Estimated by a model fitted to DFT

## zinc-blende InP, Cd at an In site next to an extra, interstitial O atom
ML-HSE06 results
binding energy evaluated at the conduction band's bottom: 0.01 eV

## SiC, S substituting C and migrating via a C vacancy, q = 0, 4H
ML-predicted r2SCAN results
kinetic barrier to long-range diffusion: 3.89 eV

## bixbyite Y2O3, nearest-neighbour pair of Si occupying one Y site and a single K interstitial
ML-predicted HSE06 results
remark: shallow levels aren't counted
transition level above valence band (-1/-2): 5.23 eV

## β-Ga2O3, nearest-neighbour pair of one Te atom in place of a host O atom and a single O interstitial
ML-HSE06 results
remark: shallow levels aren't counted
+3/+2 ionization level above the VBM: 0.95 eV

## monoclinic HfO2, I at a site normally held by O paired with one Se atom in place of a host O atom at nearest-neighbour distance
ML-predicted HSE06 results
remark: shallow levels aren't counted
position of the +1/-1 level above the VBM: 4.99 eV

## ZnS, interstitial Ta atom in charge state +4, zinc-blende
ML-predicted r2SCAN results
activation energy for migration: 1.68 eV

## rutile TiO2, Mg on Ti's site next to P on O's site
ML-HSE06 results
Fermi-level-dependent binding energy at the host's own trapped hole's level: 0.92 eV

## ceria (CeO2), I on O's site next to Sc on Ce's site
ML-estimated HSE06 results
remark: shallow levels aren't counted
0/-2 level below the conduction band minimum: 0.11 eV

## wurtzite GaN, complex of C on the Ga sublattice and Zr on the Ga sublattice at nearest-neighbour separation
ML-estimated HSE06 results
remark: shallow levels aren't counted
transition level above valence band (+2/+1): 2.67 eV

## θ-Al2O3, diffusing Se interstitials [-2]
estimated HSE06 results
long-range migration barrier: 1.26 eV

## 2H-WS2, substitutional zirconium on the tungsten sublattice beside barium in place of one tungsten atom
estimated HSE06 results
binding energy of the -1 complex: 0.95 eV

## cubic BAs, complex of iodine in place of one arsenic atom and interstitial carbon
surrogate HSE06 results
remark: shallow levels aren't counted
E(+2/0) − E_VBM: 1.27 eV

## monoclinic ZrO2 (space group P21/c), As_O-Se_O pair
surrogate HSE06 results
charge-neutral pair binding energy: 0.7 eV

## wurtzite BeO (space group P63mc), Re_Be substitutional defect in the first coordination shell of the V_Be defect
estimated HSE06 results
binding energy, neutral complex from neutral partners: 8.85 eV

## diamond cubic elemental silicon (space group Fd-3m, #227), complex formed by a substitutional titanium dopant and vanadium in an interstitial position
estimated HSE06 results
remark: shallow levels aren't counted
(+/2+) defect level below the bottom of the conduction band: 0.74 eV

## B4 ZnO, nearest-neighbor pair of lanthanum replacing a zinc atom and arsenic replacing an oxygen atom
surrogate HSE06 results
remark: shallow levels aren't counted
+3/+2 transition level relative to the CBM (downward): 2.51 eV

## hafnon, HfSiO4, nearest-neighbour configuration of the Ta_Si substitutional defect and N on the O sublattice
surrogate HSE06 results
remark: shallow levels aren't counted
location of ε(+6/+5) above the valence band edge: 0.51 eV

## low quartz (SiO2), single Na interstitial in the first coordination shell of Mg substituting for Si
ML-estimated HSE06 results
remark: shallow levels aren't counted
+2/+1 charge-state transition energy above the VBM: 0.28 eV

## w-AlN, one N atom in an interstitial position next to Fe substituting for Al
ML-predicted HSE06 results
complex binding energy, Fe_Al(0) + N_i(-1) → Fe_Al–N_i(-1): 0.95 eV

## bixbyite In2O3, Zn on In's site next to interstitial K
ML-predicted HSE06 results
binding energy of the pair in charge state 0: 0.78 eV

## zinc-blende GaSb (space group F-43m), nearest-neighbor pair of F on the Sb site and Be replacing a Ga atom
surrogate HSE06 results
energy gain upon Be_Ga(-1) + F_Sb(0) → Be_Ga–F_Sb(-1): 0.34 eV

## zinc-blende CdTe, complex of substitutional niobium on the cadmium sublattice and a cobalt atom at an interstitial site
ML-HSE06 results
E_B (neutral): 0.22 eV

## zinc-blende GaAs, Ge_Ga substitutional defect directly beside a single Li interstitial
ML-HSE06 results
Fermi-level-dependent binding energy at the valence band's top: -0.36 eV

## cubic BN, Si_B-Be_i pair
ML-predicted HSE06 results
reaction energy gain for Si_B(+1) + Be_i(0) → Si_B–Be_i(+1): 0.9 eV

## Y3Al5O12 (space group Ia-3d), migration of interstitial C, garnet, charge +4
ML-estimated r2SCAN results
rate-limiting migration barrier: 1.42 eV

## InGaZnO4 (space group P2/m), nearest-neighbor pair of Hf substituting for In and a Be atom occupying a Ga site, an ordered alloy
ML-predicted HSE06 results
remark: shallow levels aren't counted
E(+1/0) − E_VBM: 0.47 eV

## rutile GeO2, Mo-on-Ge substitution in the first coordination shell of the Zr_Ge substitutional defect
ML-HSE06 results
binding energy when E_F lies at the conduction band's bottom: 0.26 eV

## LiTaO3, mobile interstitial As in charge state +3, rhombohedral
ML-predicted r2SCAN results
migration energy: 1.83 eV

## orthorhombic NiSi, La substituting Ni and migrating via a Ni vacancy
estimated r2SCAN results
migration barrier: 2.65 eV

## Si2N2O (space group Cmc21), substitutional P on the O sublattice beside an In_Si substitution
surrogate HSE06 results
pair binding energy (In_Si(-1) + P_O(+1) → In_Si–P_O(0)): 1.37 eV

## beta-Si3N4 (space group P63/m), Al at a Si site paired with a La_Si substitution
estimated HSE06 results
remark: shallow levels aren't counted
ε(-1/-2) referenced to the valence band edge: 2.11 eV

## tetragonal rutile SnO2, nearest-neighbor pair of S replacing an O atom and a S_O substitution
ML-predicted HSE06 results
remark: shallow levels aren't counted
position of the +2/0 level above the VBM: 1.81 eV